Estimates from a network trained on simulations for possibly hypothetical materials

A potassium vacancy in ordered KIn$_{0.5}$Al$_{0.5}$Se$_{2}$ (I$\bar{4}$) was studied in ML-DD-RSH-CAM (remark: further charges may be stable), where its transition level above valence band (0/-1) equals 0.68 eV.

Within ML-DD-RSH-CAM, Li on Zn's site in Zn3TeSe2 (Cc) (remark: further charges may be stable) is found to have a transition level above valence band (0/-1) of 0.09 eV.

A palladium-for-antimony substitution in CdInSbTe (R3m) was studied in ML-DD-RSH-CAM (remark: further charges may be stable), where its transition level above valence band (0/-1) equals 0.40 eV.

A nitrogen-for-sulfur substitution in Nb$_{2}$PS$_{10}$ (P2$_{1}$2$_{1}$2) was studied in ML-HSE06 (remark: further charges may be stable), where its transition level above valence band (0/-1) equals 0.88 eV.